Task: estimate the ML-r²SCAN result for amorphous Ge65W19Zr16 oxide (remark: a learned potential made the glass).
Answer: static dielectric constant 7.8

Task: estimate the ML-r²SCAN result for glassy BiOxNy (O:N = 67:33) (remark: a learned potential made the glass).
Answer: static dielectric constant 27.4